Nd$_{2}$LuIn (Pm-3m, No. 221) / ML-DFT-r2SCAN / electron-phonon resistivity at 300 K 64 uOhm cm